Source of all values: a machine-learned model estimating the named method's output, not calculations or measurements. Some random noise has been added.

In this work, the segregation energy (dopant energy at the best interface site minus that inside the semiconductor) for one vanadium atom in an interstitial position sitting between the TiGe2 (C54) film and the Si(111) surface (remark: an idealized interface) at the ML-r2SCAN level is -2.2 eV.
ML-r2SCAN impurity-modified work of separation for In(101) deposited over an amount of Zr equivalent to 1/2 ML on LiF(001) (rock salt structure) (remark: not checked against measurements): 0.43 J/m².
According to ML-r2SCAN, the segregation energy (minimum dopant energy over interface sites minus its energy within the semiconductor) for the Ti_i defect located at the Si(110)/Ca5Ge3 (relaxed from COD 1525750) boundary (remark: an idealized interface) equals -1.1 eV.
For a system consisting of the Ba_Ti substitutional defect and N substituting for O in adjacent positions in the tetragonal SrTiO3 lattice, the ML-HSE06 binding energy (energy released when two neutral defects form a neutral pair) is 0.92 eV.
[ML-r2SCAN] The segregation energy (final minus initial energy as the dopant leaves the semiconductor interior for the best interface site) for substitutional Zn on the Ge site at the Ge(111) face beneath a layer of YRh5 (remark: an idealized interface) is -0.80 eV.
If you need the association energy (energy released on pairing, with all species neutral) for a single Zr interstitial and the Pd_i defect in adjacent positions in the SnO (P4/nmm) lattice, ML-HSE06 gives 0.97 eV.
The table lists the ML-r2SCAN segregation energy (minimum dopant energy over interface sites minus its energy within the semiconductor) for substitutional As at the interface of SiGe(110) with an overlayer of TaN (remark: an idealized interface) as -1.6 eV.
The ML-r2SCAN functional places the segregation energy per atom (most stable interface position minus a position inside the semiconductor) for the Al_i defect at the plane of contact between HfGa3 and Si(110) (remark: an idealized interface) at -2.38 eV.
The table lists the ML-r2SCAN segregation energy per atom (most stable interface position minus a position inside the semiconductor) for the Bi-on-Ge substitution at the interface of Ge(110) with an overlayer of Be (hcp) (remark: an idealized interface) as about -0.8 eV.
We report the ML-HSE06 binding energy (cost of moving the two defects far apart, all species neutral) for substitutional Fe on the Ge site with a single Ge vacancy as its nearest neighbour in quartz-type GeO2 as about 3.24 eV.
The ML-HSE06 number for the pair dissociation energy (energy needed to split the neutral pair into isolated neutral defects) of the 1NN complex of Sr occupying one W site with an added Ta atom on top of the layer in monolayer WS2 is 2.1 eV.
The ML-HSE06 pair binding energy (neutral charge states, negative if unbound) for an interstitial Cl atom immediately neighbouring substitutional Cr on the Al site in α-Al2O3 is about 2.6 eV.
Going by ML-r2SCAN+rVV10, the relaxed film-substrate work of separation for the RuAl(110)/In2O3(110) (bixbyite structure) interface after the addition of 5.5 O atoms per square nanometre (remark: this method failed a lab check: a work of adhesion's change between two substrates) should be about 1.6 J/m2.
In this work, the neutral-pair binding energy for the first-neighbour pair formed by the W interstitial and As substituting for O in rhombohedral LaAlO3 at the ML-HSE06 level is 5.3 eV.
The value we adopt for the ML-HSE06 binding energy (energy released when two neutral defects form a neutral pair) of Ge containing interstitial Ru and interstitial O as nearest neighbours is 0.47 eV.
With exchange and correlation described by ML-HSE06, the pair binding energy (neutral charge states, negative if unbound) for α-Al2O3 with the Bi-on-O substitution sitting right next to interstitial Mn is 3.80 eV.
